formula & space group & method & universal anisotropy index \\
\hline
CaBiAsO & P4/nmm & ML-DFT (r2SCAN) & 3.8 \\